Learned estimates of DFT results for real and hypothetical materials.

compound  symmetry  system  functional  result
Co2As2O5  Pccn  at 300 K  ML-r2SCAN+U  phonon thermal conductivity of the isotopically pure crystal 3.17 W/m-K
B9 C2 N9  No. 160  at 300 K  ML-r²SCAN  phonon thermal conductivity of the isotopically pure crystal 244 W/m-K
Hg1 Se1 Tl1  No. 14  -  ML-r2SCAN+rVV10  κL (avg., isotopically pure, 300 K, r2SCAN-BTE) 0.45 W/m-K
Bi2 Ca1 Cr7 Na7 Se18  No. 14  -  ML-r²SCAN  κL (avg., isotopically pure, 300 K, r2SCAN-BTE) 1.90 W/m-K
Li2 Sc1 Te4 Y1  No. 10  -  ML-r2SCAN+rVV10  κL (avg., isotopically pure, 300 K, r2SCAN-BTE) 1.95 W/m-K
HgZn4S5  R3m  at 300 K  ML-r2SCAN+rVV10  phonon thermal conductivity of the isotopically pure crystal 4.7 W/m-K
K12 Pd1 S30 Ti11  No. 63  -  ML-r2SCAN+D4  κL (avg., isotopically pure, 300 K, r2SCAN-BTE) 0.77 W/m-K
Cd1 O3 Sr2  No. 164  -  ML-r²SCAN  κL (avg., isotopically pure, 300 K, r2SCAN-BTE) 4.3 W/m-K
BaPbZr2(BO3)4  R32  -  ML-r²SCAN  κL (avg., isotopically pure, 300 K, r2SCAN-BTE) 1.66 W/m-K
Ga1 Mn3 Nd9 Sc2 Se21  No. 2  at 300 K  ML-r²SCAN  phonon thermal conductivity of the isotopically pure crystal 0.89 W/m-K
Ag1 K1 La2 S4  No. 63  at 300 K  ML-r2SCAN+rVV10  phonon thermal conductivity of the isotopically pure crystal 1.63 W/m-K
As7 La3 Li12  No. 1  temperature: 300  ML-r²SCAN  κL (avg., isotopically pure, 300 K, r2SCAN-BTE) 1.60 W/m-K
Ga1 O4 Sc1 Zn1  No. 160  at 300 K  ML-r²SCAN  phonon thermal conductivity of the isotopically pure crystal 16.2 W/m-K
ZnZrNb2O8  P2/c  at 300 K  ML-r²SCAN  phonon thermal conductivity of the isotopically pure crystal 3.00 W/m-K
Be2 Cs5 H15 K2 Sr2  No. 63  at 300 K  ML-r²SCAN  phonon thermal conductivity of the isotopically pure crystal 1.28 W/m-K
Ra2Ca2P2O  C2/m  -  ML-r2SCAN+rVV10  κL (avg., isotopically pure, 300 K, r2SCAN-BTE) 2.29 W/m-K